# Predictions of a model fitted to DFT for real and hypothetical materials (not simulated directly)

Hf<sub>5</sub>AlSn<sub>2</sub> [#140]
functional: ML-r²SCAN
average linear thermal expansion coefficient at 300 K: 8 ppm/K

BaCu<sub>2</sub>CdF<sub>8</sub> [#97]
functional: ML-HSE
estimated band gap: 5.4 eV